Neither calculated nor measured, every value below is a machine-learned model's estimate of what the named method would find. Some random noise has been added.

The surrogate hybrid DFT (HSE06) prediction for the binding energy (positive if they attract) (between neutral defects) of Vac_P–Y_Ga in zinc-blende gallium monophosphide (#216) is 1.7 eV.
The short answer is that the surrogate hybrid DFT (HSE06) E_bind (> 0 is attractive) for neutral pair from neutral constituents for C on S's site next to interstitial Li in zinc-blende ZnS (F-43m) is about 3.6 eV.
In surrogate hybrid DFT (HSE06), the binding energy (positive if they attract) (between neutral defects) associated with interstitial Au next to interstitial Cr in C (Fd-3m) is about 3.44 eV.
Evaluating the binding energy of the complex for neutral pair from neutral constituents (positive means attraction) for the F-Nb pair (F_C–Nb_C) in cubic diamond (carbon) with surrogate hybrid DFT (HSE06) gives 5.4 eV.
Turning to the Cl–C complex (Cl_O–C_i) in C-type Sc2O3, the surrogate hybrid DFT (HSE06) pairing energy (neutral pair from neutral constituents, positive = bound) amounts to about 2.0 eV.
The surrogate hybrid DFT (HSE06) number for the complex binding energy for neutral pair from neutral constituents (positive means attraction) of a boron dopant on a tin site paired with a sulfur dopant on an oxygen site in α-tin(II) oxide is 0.78 eV.
Estimated E_b for neutral defects (positive = bound) for Si on O's site next to Ti on Be's site in wurtzite BeO (P63mc) (surrogate hybrid DFT (HSE06)): 3.6 eV.
Note that the surrogate hybrid DFT (HSE06) E_b (neutral defects, isolated defects minus complex) for interstitial Hf next to interstitial W in monoclinic HfO2 (P21/c) is about -0.91 eV.
